Machine-learning estimates, not calculations

Crystal; Functional; Remark; Result
tetragonal Hf3Te2(001)/cubic ScB12(111) junction; ML-r2SCAN+rVV10; -; interface separation energy 0.47 J m⁻²
hexagonal Ru(0001)/cubic LaNi2(111) junction; ML-r2SCAN+rVV10; -; interface separation energy 3.37 J m⁻²
cubic YIr2(111)/rhombohedral CaCN2(01-12) junction; ML-r2SCAN+rVV10; this method failed a lab check: work of separation; interface separation energy 1.22 J m⁻²
Ni(001) on HfO2(100) (polar orthorhombic hafnia structure); ML-r2SCAN+rVV10; this method failed a lab check: a work of adhesion's change between two substrates; work of interfacial separation per unit area 1.79 J m⁻²